Estimates from a network trained on simulations:

## Fe7CrSr3SeO18 in P-1
ML-r2SCAN+U results
effective hole mass: 9 m_e

## SrGeSe2 in C2/c
ML-r2SCAN+rVV10 results
effective hole mass: 0.9 m_e

## Fe3Mn2F15 in C2/c
ML-r2SCAN results
effective hole mass: 6 m_e

## NaPbAuTe2 in P2/c
ML-r2SCAN+rVV10 results
effective hole mass: 0.4 m_e

## Hg3Mg2Li5As2P3 in P4/nmm
ML-HSE06 with spin-orbit coupling where it matters, averaged at 300 K, over all directions results
average hole effective mass (HSE06): 0.32 m_e

## MnV3(PO4)6 in P1
ML-r2SCAN+U results
effective hole mass: 11 m_e

## K2Hf(OH)6 in P-3
ML-r2SCAN+rVV10 results
effective hole mass: 6 m_e

## Ba2SeS in Pmc21
ML-r2SCAN+rVV10 results
effective hole mass: 1.1 m_e

## KPdP2O7 in C2
ML-r2SCAN results
effective hole mass: 4 m_e

## MnRhSbO4(OH)2 in P3221
ML-r2SCAN+U results
effective hole mass: 8 m_e

## U3NaO8 in Pc
ML-r2SCAN results
effective hole mass: 36 m_e

## PtY4PbO8 in Cmmm
ML-r2SCAN results
effective hole mass: 2.2 m_e

## Cs3LiF4 in R-3c
ML-r2SCAN+rVV10 results
effective hole mass: 5 m_e

## OsCd3O6 in P21/c
ML-r2SCAN results
effective hole mass: 3.1 m_e

## C6H8MgCl2N2 in P21/m
ML-r2SCAN+rVV10 results
effective hole mass: 4 m_e

## ZrFeF7 in P-1
ML-r2SCAN+U results
effective hole mass: 16 m_e

## Np2NaBa6KO12 in Pc
ML-r2SCAN results
effective hole mass: 29 m_e

## BaGd2H4SeS8 in R-3m
ML-r2SCAN results
effective hole mass: 1.4 m_e

## Ti4Pr2La2CaO15 in P-1
ML-r2SCAN results
effective hole mass: 3 m_e

## TlAl2MnRb8O12 in C2/c
ML-r2SCAN+U results
effective hole mass: 13 m_e

## Na2TlBiBr6 in Cmce
ML-r2SCAN+rVV10 results
effective hole mass: 1.5 m_e

## IrCaF6 in Fm-3m
ML-r2SCAN results
effective hole mass: 9 m_e

## LiBaO2Cl in Cmcm
ML-r2SCAN results
effective hole mass: 3.1 m_e

## BeSrRb2H6 in P21/m
ML-r2SCAN results
effective hole mass: 2.2 m_e

## RhAc2BaO6 in P21/c
ML-r2SCAN results
effective hole mass: 6 m_e

## ZrY2Cs2Se6 in P-3
ML-r2SCAN+rVV10 results
effective hole mass: 0.7 m_e

## Ir3SnLa4Sr2O17 in C2
ML-r2SCAN results
effective hole mass: 8 m_e

## N18H8S6 in P21/c
ML-r2SCAN+rVV10 results
effective hole mass: 9 m_e

## LiCsTeO4 in I-4
ML-r2SCAN results
effective hole mass: 12 m_e

## In24Th4Cs2Sb21P9 in F-43m
ML-r2SCAN+rVV10 results
effective hole mass: 0.7 m_e

## Np2MgCs2O6 in C2/m
ML-r2SCAN+rVV10 results
effective hole mass: 25 m_e

## VSn2LiRb4O7 in R3m
ML-r2SCAN+rVV10 results
effective hole mass: 3 m_e